A fitted model's guesses for known or invented materials (not simulated directly)

When Er3HfNb5Si5Ge3 in Cm is calculated with ML-r2SCAN, the vibrational Helmholtz free energy at 100 K is 36.5 meV per atom.
When MnSnSi2 in P4/mmm is calculated with ML-r2SCAN, the CIELAB lightness is 82.9.
When a missing sulfur atom in Cu2In2Se3S in C2 (at the allowed chemical potentials that minimize its formation energy) is calculated with ML-r²SCAN+rVV10 with HSE06 band edges (remark: further charges may be stable), the ΔEf(q = -1) with the Fermi energy at the VBM is 2.49 eV.
When P-3m1 La2O3 (01-11) deposited on Im-3m W (110), coincidence cell 3 is calculated with ML-r²SCAN+rVV10, the shortest interfacial contact distance is 1.99 Å.
We ran ML-r2SCAN on Pd4In5Al in P-1 and found that its product of resistivity and electron mean free path along the most favourable axis is 13.0 ×10⁻¹⁶ Ω m².
We ran ML-r2SCAN on Sr3Ir3Pb6O13 in P-1 and found that its vibrational Helmholtz free energy at 200 K is 25.8 meV per atom.
We ran ML-r²SCAN with spin–orbit coupling on C12H12F6Br4Sn in P-1 and found that its r²SCAN energy gap with spin-orbit interaction is 3.28 eV.
We ran ML-HSE06 with spin–orbit coupling on In0.1875Al0.125Ga0.6875P/GaAs0.5P0.5 on In0.875Al0.125P(001) and found that its predicted band gap of GaAs0.5P0.5 is 1.09 eV.
When Li4NiMn3(PO4)4 in Pm is calculated with ML-r²SCAN+U, the TD derived from the average phonon frequency is 880 K.
We ran ML-r²SCAN+rVV10 on the interface between Ni (111) and LaOBr (001) (remark: this method failed a lab check) and found that its angle of contact is 142 °.
When NbO(VO4) in Pna21 is calculated with ML-r2SCAN, the max. thickness-shear k² is 2.3 %.
We ran ML-r2SCAN on LaYCo in P63mc and found that its spin polarization at EF is 8 %.
When Fr2AuAs in Cmcm is calculated with ML-r²SCAN+rVV10, the vibrational Helmholtz free energy at 298 K is -95 meV per atom.
We ran ML-r²SCAN+U shifted to the HSE06 gap on CaCuMnO4 in Pmc21 and found that its coefficient of direct absorption for 589 nm light is 0.0 per μm.
We ran ML-r²SCAN+U on Ni5(SO3)4Br2 in C2/c (at 300 K) and found that its lattice thermal conductivity κL for 100 nm grains is 1.48 W m⁻¹ K⁻¹.
When Sc2Ti10Al4Pt in Cmmm is calculated with ML-r2SCAN, the root mean square (RMS) electron velocity on the Fermi surface is 1.64 ×10⁵ m/s.
We ran ML-r²SCAN+rVV10 on Al3AgSe5S3 in P1 and found that its elastic modulus c13 is 19 GPa.
When Co3PtH2 in R-3m is calculated with ML-r2SCAN, the Im ε_inter at ħω = 0.75 eV is 54.
When arsenic on the aluminum site in Al4As3P in P-43m (at the allowed chemical potentials that minimize its formation energy) is calculated with ML-r²SCAN+rVV10 with HSE06 band edges (remark: further charges may be stable), the ΔEf(q = +1) with the Fermi energy at the VBM is 0.61 eV.
When NaTc12Cl25 in P-1 is calculated with ML-r²SCAN+rVV10, the E(VB) − E(VB−1) is 0.006 eV.
We ran ML-r²SCAN+rVV10 on Re(0001) on La2SiO5(−101) (X1 oxyorthosilicate structure) and found that its interface distance d_int is 1.93 Å.
We ran ML-HSE06 on W3SiSe6O2 in P3m1 and found that its reflectance in the transparent region below the gap is 0.246.
We ran ML-r²SCAN and HSE06 on Ag8Al6RhHfF32 in P-1 and found that its wavenumber ν̃ of the most intense IR line is 593 1/cm.
When CaKAsO4 in Cmcm is calculated with ML-r2SCAN, the vibrational Helmholtz free energy at 1000 K is -249 meV per atom.